Estimates, from a fitted model

Each compound, then its ML-estimated Vickers hardness H_V [gigapascals]
RbH2AsO4 is 1.41
I-42d Zr2RhPdSb2 is 6.5
CsAgZrTe3 is 1.28
TiBi2 is 2.15
Sn0.1Ti0.92S2 is 1.79
Ti0.62W0.38C is 33.4
Cu0.0425Ag0.0075As1.9Te2.9 is 1.43
Lu3Ga7O15 is 14.5